# Neural-network predictions for materials that may not exist (not calculations)

Crystal; Theory; Remark; Work of separation [J/m²]
TiN(001)/scheelite-structured CaWO₄(112) stack; ML-r2SCAN+rVV10; this method failed a lab check; 0.8
Ga(010)/FeB-structured HfSi(210) stack; ML-r2SCAN+rVV10; this method failed a lab check; 2.2